Estimates from a network trained on simulations (not first-principles results).

crystal, space group, method, vibrational free energy F_vib at T = 50 K [meV/atom]
trigonal Mo2SrF10, No. 149, ML-r2SCAN+U, 50.5
monoclinic ordered GaSb0.125As0.875, No. 5, ML-r2SCAN+rVV10, 32.3
monoclinic AsCrSe3, No. 11, ML-r2SCAN+rVV10, 28.7
ZnGaBO4, R3, ML-r2SCAN, 90.1
orthorhombic BiBa2PO6, No. 36, ML-r2SCAN, 64.0
SrFe2SnO6, R3, ML-r2SCAN+U, 62.3
tetragonal ZrLiBO4, No. 82, ML-r2SCAN, 91.6
cubic Rh10Pd5Si16, No. 216, ML-r2SCAN, 43.4